ML-r2SCAN predicts that Al31BN32 (space group P-43m) (at 300 K) has a κ-weighted median phonon relaxation time of 29.9 ps.
ML-r2SCAN gives MgHgBe2S4 (space group I-42m) (at 300 K) a κ-weighted median phonon relaxation time of 12.8 ps.
ML-r2SCAN gives SrAu2(SO4)4 (space group Fddd) (at 300 K) a κ-weighted median phonon relaxation time of 8.2 ps.
ML-r2SCAN+U predicts that Ba2Ta(BO3)2 (space group C2/m) (at 300 K) has a κ-weighted median phonon relaxation time of 7.0 ps.
ML-r2SCAN+rVV10 gives InGa2Te3P (space group R-3m) (at 300 K) a κ-weighted median phonon relaxation time of 32.1 ps.
ML-r2SCAN+U predicts that MnSiCl6 (space group R-3) (at 300 K) has a κ-weighted median phonon relaxation time of 7.1 ps.
ML-r2SCAN gives CaLu2O4 (space group P2_12_12_1) (at 300 K) a κ-weighted median phonon relaxation time of 13.1 ps.
ML-r2SCAN+rVV10 gives BaCa2As2 (space group P-3m1) (at 300 K) a κ-weighted median phonon relaxation time of 13.4 ps.